Estimates from a network trained on simulations for possibly hypothetical materials:

With ML-r²SCAN, we obtain for yttrium nitride (100) (P42/mnm) an IP of 3.27 eV.
With ML-r²SCAN, we obtain for C4H6N6O6 (010) (P-1) an IP of 6.71 eV.
Calculations on LiAuS2 (100) (C2/m) with ML-r2SCAN+rVV10 yield an IP of 6.00 eV.
Calculations on barium selenide (10-10) (P63mc) with ML-r2SCAN+rVV10 yield an IP of 4.33 eV.
With ML-r²SCAN, we obtain for Cs3Al3OSe4Te (21-3) (P-1) an IP of 4.33 eV.
With ML-r2SCAN+rVV10, we obtain for the (112) surface of Cs7Rb4Sn4Hg9P15 (I4/mmm) an IP of 3.36 eV.
With ML-r²SCAN, we obtain for BaBi2S4 (10-1) (C2/c) an IP of 5.25 eV.
With ML-r²SCAN, we obtain for the (100) surface of La6SiTe3O20 (Cmmm) an IP of 5.85 eV.
With ML-r²SCAN, we obtain for SrHf4MgO10 (132) (Cmmm) an IP of 6.14 eV.
With ML-r²SCAN, we obtain for Ra3SrSn3Te3O21 (103) (P4/mmm) an IP of 5.70 eV.
Calculations on Lu2Se5O13 (001) (P-1) with ML-r2SCAN+D4 yield an IP of 6.35 eV.
With ML-r2SCAN+U, we obtain for K2Ba3F8 (201) (Cmmm) an IP of 6.75 eV.